Output of a DFT surrogate.

With ML-r²SCAN+rVV10, we obtain for BaS3 (001) covered by Ca2Pt3O8 (0001) (remark: this method failed a lab check) a work of separation of 0.45 J/m².

Calculations on AlInAs2 (100) [zincblende (110)] covered by In (101) with ML-r²SCAN+rVV10 (remark: this method failed a lab check) yield a work of separation of 0.81 J/m².

Calculations on TaO2 (100) covered by Tb2O2Te (101) with ML-r²SCAN+rVV10 (remark: this method failed a lab check) yield a work of separation of 0.88 J/m².

Calculations on monoclinic ZrO2 (110) covered by Ni3N (10-11) with ML-r²SCAN+rVV10 (remark: this method failed a lab check) yield a work of separation of 1.98 J/m².

Calculations on Fm-3m CoSi2(111) on I-43m Ca4Al6O13(100) with ML-r²SCAN+rVV10 (remark: this method failed a lab check) yield a work of separation of 0.80 J/m².

With ML-r²SCAN+rVV10, we obtain for hexagonal MoTe2 (0001) covered by PtIn2 (111), lattice match 2 (remark: this method failed a lab check) a work of separation of 0.50 J/m².

With ML-r²SCAN+rVV10, we obtain for Ge (100) covered by TaC (100) (remark: this method failed a lab check) a work of separation of 1.42 J/m².

With ML-r²SCAN+rVV10, we obtain for I4/mcm CuAl2(101) on F-43m CdTe(110) (remark: this method failed a lab check) a work of separation of 0.78 J/m².

With ML-r²SCAN+rVV10, we obtain for InGaSb2 (112) [zincblende (110)] covered by Ga (111) (remark: this method failed a lab check) a work of separation of 1.01 J/m².

Calculations on cubic CdS (100) covered by Mg2GeO4 (111), lattice match 2 with ML-r²SCAN+rVV10 (remark: this method failed a lab check) yield a work of separation of 2.03 J/m².

Calculations on Ag (110) covered by NbGe2 (0001), lattice match 4 with ML-r²SCAN+rVV10 (remark: this method failed a lab check) yield a work of separation of 2.15 J/m².

Calculations on Ca2Ge (100) covered by Fe3Al2Si4 (010) with ML-r²SCAN+rVV10 (remark: this method failed a lab check) yield a work of separation of 1.86 J/m².